Approximate values from a learned model:

Q: What does ML-r²SCAN give for Co and Mn on each other's sites in Ti4Mn3Co (P4/mmm) (charge: 0)?
A: The energy to exchange two nearby atoms is -0.11 eV.

Q: What does ML-r²SCAN give for hexagonal Zr4C2BiSb (P-6m2)?
A: The formation energy is -0.83 eV/atom.

Task: estimate the ML-r2SCAN+D3 result for melt-quenched amorphous Si23Sb28Ge10Te30S9 (remark: a learned potential made the glass).
Answer: formation energy 0.01 eV/atom

Q: What does ML-r²SCAN give for hexagonal Ba3Ir2O9 (P6_3/mmc)?
A: The bulk modulus is 79 GPa.

Task: estimate the ML-HSE06 with spin–orbit coupling result for Ge0.0625Si0.9375/Sn0.125Si0.875 (substrate: Si(110)) (remark: this method failed a lab check).
Answer: hole barrier from the first layer into the second -0.47 eV

Task: estimate the ML-r²SCAN result for SiO2/HfO2 (amorphous, oxide dipole layer with Rb/Sc = 75/25) (remark: a learned potential made the glass; this method failed a lab check; the HfO2 is largely crystalline).
Answer: threshold shift -1.669 V

Q: What does ML-r2SCAN with HSE06 band edges give for a native nitrogen interstitial (N_i) in monoclinic Mg4SiN4 (P2_1/c) (remark: further charges may be stable)?
A: The transition level above valence band (0/-1) is 2.06 eV.

Task: estimate the ML-HSE06 with spin–orbit coupling result for AlSb/Ga0.9375Al0.0625Sb (substrate: InP(110)) (remark: this method failed a lab check).
Answer: electron barrier from the first layer into the second 0.04 eV

Task: estimate the ML-r2SCAN+U result for monoclinic Zn2MnTa2O8 (C2/c) (remark: without LO-TO splitting).
Answer: highest zone-center phonon frequency 838 cm-1

Task: estimate the ML-r2SCAN+U result for Lu3As3O8 (P-3m1).
Answer: predicted band gap 1.37 eV

Q: What does ML-r2SCAN+rVV10 give for hexagonal TlTbSb2 (P6_3/mmc)?
A: The formation energy is -0.60 eV/atom.

Task: estimate the ML-r²SCAN result for tetragonal SrFe2B2 (I4/mmm).
Answer: bulk modulus 81 GPa

Task: estimate the ML-r²SCAN result for cubic ScO7Mo24 (Fm-3m).
Answer: formation energy -0.59 eV/atom

Q: What does ML-r²SCAN give for tetragonal Be2SeS2O8 (P-4m2)?
A: The electronic permittivity is 2.73.

Task: estimate the ML-HSE result for orthorhombic La6AgGa2 (Immm).
Answer: predicted band gap 0.00 eV

Task: estimate the ML-r2SCAN+rVV10 result for a-Mo75B21Al4 (density 2.945 g/cm³) (remark: a learned potential made the glass).
Answer: Young's modulus 314 GPa

Task: estimate the ML-r2SCAN, quasi-harmonic to first order result for monoclinic Nb4FeCuC (P2_1).
Answer: mean linear thermal expansion at 300 K by r2SCAN 6.7 10⁻⁶/K

Task: estimate the ML-r2SCAN+rVV10 on a learned potential's paths result for interstitial sulfur diffusion in orthorhombic AgAu2PS4 (I222) (path: the easiest).
Answer: migration barrier 0.56 eV

Q: What does ML-r²SCAN give for orthorhombic CdMnSn2O7 (Cmcm)?
A: The predicted band gap is 1.62 eV.

Task: estimate the ML-r2SCAN+rVV10 result for melt-quenched amorphous Si0.59Ca0.24B0.14Al0.03O0.735N0.626 (remark: a learned potential made the glass).
Answer: formation energy -2.14 eV/atom

Task: estimate the ML-r2SCAN+U result for FeGe3Sn2(PO4)6 (P21/c).
Answer: bulk modulus 49.2 GPa

Task: estimate the ML-r²SCAN result for trigonal Ca4Cu2Al3 (P312).
Answer: plasma frequency 3.17 eV

Q: What does ML-r²SCAN give for trigonal Y7Hf13N18 (P3)?
A: The bulk modulus is 221 GPa.

Q: What does ML-r²SCAN give for SiO2/HfO2 (amorphous, oxide dipole layer with Tm/Nb = 75/25) (remark: a learned potential made the glass; this method failed a lab check; the HfO2 is largely crystalline)?
A: The threshold shift is -0.137 V.

Q: What does ML-r²SCAN give for SiO2/HfO2 (amorphous, oxide dipole layer with Zr/Li = 75/25) (remark: a learned potential made the glass; this method failed a lab check; the HfO2 is largely crystalline)?
A: The threshold shift is -0.362 V.

Task: estimate the ML-r2SCAN with hybrid band edges result for SiGe with a Zr0.2Ti0.8O2 overlayer (remark: a learned potential made the glass; this method failed a lab check).
Answer: electron barrier 0.56 eV

Q: What does ML-r²SCAN give for amorphous C74Zr26 at 2.450 g/cm³ (remark: a learned potential made the glass)?
A: The static dielectric constant is 17.9.

Q: What does ML-r2SCAN+U give for tetragonal MnNBr3 (P4_2/mcm)?
A: The shear modulus is 6.2 GPa.

Q: What does ML-r2SCAN+rVV10 with HSE06 band edges give for the monoclinic La2SiO5(010)/hexagonal MoTe2(0001) heterointerface?
A: The valence offset (film less substrate) is -1.88 eV.

Q: What does ML-r2SCAN+rVV10, averaged at 300 K give for SnSe (Pmn21)?
A: The mean hole mass is 0.36 mₑ.

Task: estimate the ML-r²SCAN result for a dilute Nb solute in Au.
Answer: heat of solution from its element 0.14 eV

Q: What does ML-r2SCAN+rVV10 give for melt-quenched amorphous Mg22Sb26Se52 (remark: a learned potential made the glass)?
A: The density is 4.76 g/cm³.